Q: What does ML-r2SCAN give for rhombohedral NiPPd4Se2 (R32)?
A: The phonon-limited resistivity at 300 K is 48 μΩ cm.

Q: What does ML-PBEsol give for tetragonal tungsten gold germanide (W2AuGe3) (P4mm)?
A: The phonon-limited resistivity at 300 K is 36.4 μΩ cm.

Task: estimate the ML-r2SCAN result for rhombohedral intermetallic Li3Ga2 (R-3m).
Answer: phonon-limited resistivity at 300 K 11.9 μΩ cm

Q: What does ML-PBEsol give for tetragonal intermetallic MnAl3 (I4/mmm)?
A: The phonon-limited resistivity at 300 K is 25.0 μΩ cm.

Q: What does ML-r2SCAN give for orthorhombic W6Ni2CoVTi2 (Cmcm)?
A: The phonon-limited resistivity at 300 K is 45.5 μΩ cm.

Q: What does ML-r2SCAN give for orthorhombic intermetallic La2Cu (Pnma)?
A: The phonon-limited resistivity at 300 K is 156 μΩ cm.

Q: What does ML-PBEsol give for Hf3NiN (Cmcm)?
A: The phonon-limited resistivity at 300 K is 47 μΩ cm.

Q: What does ML-PBEsol+SOC give for FeSe2 (P-3m1)?
A: The phonon-limited resistivity at 300 K is 54 μΩ cm.

Q: What does ML-r2SCAN give for orthorhombic Tb3GeC (Cmcm)?
A: The phonon-limited resistivity at 300 K is 90 μΩ cm.

Task: estimate the ML-r2SCAN result for cubic iron platinum boride (Fe2Pt6B) (Fm-3m).
Answer: phonon-limited resistivity at 300 K 38.2 μΩ cm

Q: What does ML-r2SCAN give for monoclinic intermetallic Ti4Ta3Nb4 (C2/m)?
A: The phonon-limited resistivity at 300 K is 91 μΩ cm.

Q: What does ML-r2SCAN give for Cr2NiP3 (C2/m)?
A: The phonon-limited resistivity at 300 K is 63 μΩ cm.

Task: estimate the ML-r2SCAN result for rhombohedral yttrium iridium germanide (Y4Ir9Ge5) (R-3m).
Answer: phonon-limited resistivity at 300 K 73 μΩ cm

Q: What does ML-PBEsol+SOC give for tetragonal intermetallic Y3Au2 (P4/mbm)?
A: The phonon-limited resistivity at 300 K is 170 μΩ cm.

Task: estimate the ML-r2SCAN result for orthorhombic yttrium germanide (Y5Ge4) (Cmce).
Answer: phonon-limited resistivity at 300 K 100 μΩ cm

Q: What does ML-PBEsol give for orthorhombic intermetallic ZrFe4Pt (Cmcm)?
A: The phonon-limited resistivity at 300 K is 30.4 μΩ cm.

Q: What does ML-r2SCAN give for cubic PtSbTe (P213)?
A: The phonon-limited resistivity at 300 K is 30.8 μΩ cm.

Task: estimate the ML-r2SCAN result for tetragonal ZnY5Po4 (I4/m).
Answer: phonon-limited resistivity at 300 K 71 μΩ cm

Task: estimate the ML-PBEsol+SOC result for monoclinic intermetallic ScTiAl2Ir5 (Cm).
Answer: phonon-limited resistivity at 300 K 19.4 μΩ cm

Task: estimate the ML-r2SCAN result for orthorhombic CaHo7B4Pt4Rh28 (Amm2).
Answer: phonon-limited resistivity at 300 K 40.7 μΩ cm

Q: What does ML-r2SCAN give for trigonal vanadium molybdenum nitride (V2Mo5N8) (P31m)?
A: The phonon-limited resistivity at 300 K is 38.3 μΩ cm.

Task: estimate the ML-r2SCAN result for Th3Nb6BiWAu3 (Amm2).
Answer: phonon-limited resistivity at 300 K 97 μΩ cm

Task: estimate the ML-PBEsol result for orthorhombic intermetallic Sc7Al (Fmmm).
Answer: phonon-limited resistivity at 300 K 110 μΩ cm

Q: What does ML-PBEsol give for rhombohedral Sb2Ir3Rh3 (R-3m)?
A: The phonon-limited resistivity at 300 K is 23.9 μΩ cm.